ML estimates for materials that may not exist (not first-principles results):

With ML-r2SCAN meta-GGA, we obtain for La₂Fe₂O₃S₂ (I4/mmm) (remark: without LO-TO splitting) a maximum zone-center phonon frequency (no LO-TO splitting) of 490 cm^-1.
With ML-r2SCAN meta-GGA, we obtain for Mg₇H₁₂Cl₂ (P6̄) (remark: without LO-TO splitting) a maximum zone-center phonon frequency (no LO-TO splitting) of 1447 cm^-1.
Calculations on Dy5SiS4 (I4/m) with ML-r2SCAN meta-GGA (remark: without LO-TO splitting) yield a maximum zone-center phonon frequency (no LO-TO splitting) of 331 cm^-1.
Calculations on LiTiNiAl (Pm3̄m) with ML-r2SCAN meta-GGA (remark: without LO-TO splitting) yield a maximum zone-center phonon frequency (no LO-TO splitting) of 451 cm^-1.